Estimates from a network trained on simulations for materials that may not exist (not simulated directly):

monolayer WSSe (Se side down) on Hf(0001); ML-r2SCAN+rVV10; work of separation without relaxation 1.7 J/m²
CsSmMnSe3 in Cmcm, antisite selenium on the samarium sublattice; ML-HSE06 hybrid DFT (remark: further charges may be stable; 4f levels left out); charge-state transition level (+1/0) referenced to the VBM 0.8 eV